Estimated by a model fitted to DFT

Q: What does ML-r2SCAN+rVV10 give for a film of ScPt3(110) on TaSi2(10-10)?
A: The work of interfacial separation is 5.05 J/m2.

Q: What does ML-r2SCAN+rVV10 give for a film of Ta2B(001) on ZnP2(001) (remark: this method failed a lab check: work of separation)?
A: The work of interfacial separation is 2.33 J/m2.

Q: What does ML-r2SCAN+rVV10 give for Cmcm TaB(010) on C2/m In2Si2O7(010) (remark: this method failed a lab check: work of separation)?
A: The work of interfacial separation is 3.36 J/m2.

Q: What does ML-r2SCAN+rVV10 give for a film of TiB(001) on InBi(001)?
A: The work of interfacial separation is 2.04 J/m2.

Q: What does ML-r2SCAN+rVV10 give for a film of Cu(110) on CaCl2(110) (remark: this method failed a lab check: work of separation)?
A: The work of interfacial separation is 0.49 J/m2.

Task: estimate the ML-r2SCAN+rVV10 result for a film of hexagonal Co(0001) on LiI(100) (remark: this method failed a lab check: work of separation).
Answer: work of interfacial separation 0.6 J/m2

Task: estimate the ML-r2SCAN+rVV10 result for a film of Co2MnGa(100) on PtGe(001).
Answer: work of interfacial separation 3.34 J/m2

Q: What does ML-r2SCAN+rVV10 give for a film of CuAlSe2(110) on RbSmO2(10-14)?
A: The work of interfacial separation is 0.9 J/m2.

Task: estimate the ML-r2SCAN+rVV10 result for a film of Co2B(110) on Au(100).
Answer: work of interfacial separation 3.46 J/m2

Q: What does ML-r2SCAN+rVV10 give for P4/mmm TiAl(001) on Fm-3m Cu(111)?
A: The work of interfacial separation is 3.99 J/m2.

Task: estimate the ML-r2SCAN+rVV10 result for a film of NbAs(103) on Pt2Si(112).
Answer: work of interfacial separation 1.98 J/m2

Task: estimate the ML-r2SCAN+rVV10 result for a film of CuAu(110) on Ir2P(111).
Answer: work of interfacial separation 2.96 J/m2

Task: estimate the ML-r2SCAN+rVV10 result for a film of FeNi3(110) on NbPd3(101).
Answer: work of interfacial separation 5.3 J/m2

Q: What does ML-r2SCAN+rVV10 give for a film of NbIr(110) on CaZrO3(100) (remark: this method failed a lab check: work of separation)?
A: The work of interfacial separation is 2.07 J/m2.

Q: What does ML-r2SCAN+rVV10 give for Sc(0001) on Al-ended V2AlC(0001) (211 MAX structure) (remark: this method has passed no lab check, and failed one on pairs that react)?
A: The work of separation (WoS) is 3.2 J/m2.

Q: What does ML-r2SCAN+rVV10 give for a film of TaSi2(0001) on ScPd3(110)?
A: The work of interfacial separation is 4.09 J/m2.

Q: What does ML-r2SCAN+rVV10 give for a film of ZrIr3(110) on WC(10-10)?
A: The work of interfacial separation is 5.27 J/m2.

Task: estimate the ML-r2SCAN+rVV10 result for a film of FeCo(110) on ScSi(111).
Answer: work of interfacial separation 3.3 J/m2

Q: What does ML-r2SCAN+rVV10 give for Im-3m Nb(110) on P63/mmc Be(0001)?
A: The work of interfacial separation is 4.03 J/m2.

Q: What does ML-r2SCAN+rVV10 give for I41md NbAs(001) on R-3m RbErS2(0001) (remark: this method failed a lab check: work of separation)?
A: The work of interfacial separation is 0.3 J/m2.

Task: estimate the ML-r2SCAN+rVV10 result for Fm-3m Pt(111) on Pm-3m YbHg(111).
Answer: work of interfacial separation 3.4 J/m2

Task: estimate the ML-r2SCAN+rVV10 result for Pm-3m MgPd(100) on Fm-3m NbN(100).
Answer: work of interfacial separation 2.45 J/m2

Task: estimate the ML-r2SCAN+rVV10 result for a film of PrPt2(110) on MgF2(100) (remark: this method failed a lab check: work of separation).
Answer: work of interfacial separation 0.99 J/m2

Task: estimate the ML-r2SCAN+rVV10 result for a film of TiW(100) [bcc (100)] on ThSe(100).
Answer: work of interfacial separation 2.03 J/m2

Task: estimate the ML-r2SCAN+rVV10 result for a film of Cu2SiS3(010) on KCl(110).
Answer: work of interfacial separation 0.36 J/m2

Task: estimate the ML-r2SCAN+rVV10 result for La(111)/orthorhombic perovskite-structured LaGaO3(100) (remark: this method failed a lab check: a work of adhesion's change between two substrates).
Answer: work of separation (WoS) 2.45 J/m2

Task: estimate the ML-r2SCAN+rVV10 result for a film of La4Ti3O12(0001) on MgTiO3(01-12).
Answer: work of interfacial separation 1.31 J/m2

Task: estimate the ML-r2SCAN+rVV10 result for Pnma Fe3C(010) on Pnma NiSi(011).
Answer: work of interfacial separation 3.52 J/m2

Q: What does ML-r2SCAN+rVV10 give for a film of AgI(110) on Sm2O2Te(102)?
A: The work of interfacial separation is 0.47 J/m2.

Q: What does ML-r2SCAN+rVV10 give for a film of Cu(111) on ZrAl3(001)?
A: The work of interfacial separation is 3.25 J/m2.

Task: estimate the ML-r2SCAN+rVV10 result for Fm-3m ScS(100) on P63/mmc LiO(0001) (remark: this method failed a lab check: work of separation).
Answer: work of interfacial separation 0.84 J/m2

Task: estimate the ML-r2SCAN+rVV10 result for a film of AgAuF4(100) on BaO(100).
Answer: work of interfacial separation 0.95 J/m2